Estimates from a network trained on simulations

compound  symmetry  functional  ΔE$_{f}$ [eV per atom]
KTi3Sn5  P6/mmm  ML-r²SCAN+rVV10  -0.27
GaCo$_{2}$Ir  P-6m2  ML-DFT (r2SCAN)  -0.07
KTaSe$_{3}$  P6$_{3}$/mmc  ML-HSEsol  -1.05
BaMnO2  Cmce  ML-DFT (r2SCAN)  -2.39
Sc$_{2}$PtB$_{3}$C$_{3}$Sn  R3  ML-DFT (r2SCAN)  -0.51
YPd3  P63/mmc  ML-DFT (r2SCAN)  -0.87
K$_{8}$Sr$_{2}$Re$_{3}$O$_{12}$(PO$_{4}$)$_{3}$  P3  ML-hybrid DFT (HSE06)  -2.20
BiOCl  F-43m  ML-DFT (r2SCAN)  -1.35
CaTaPd$_{6}$  P4/mmm  ML-DFT (r2SCAN)  -0.56
Zr$_{8}$O$_{15}$H$_{2}$  Pmm2  ML-DFT (r2SCAN)  -3.34
Mg4ZrIn4B3Pt6  P-6m2  ML-DFT (r2SCAN)  -0.62
SrHf$_{8}$C$_{2}$N$_{8}$  P2/c  ML-DFT (r2SCAN)  -1.69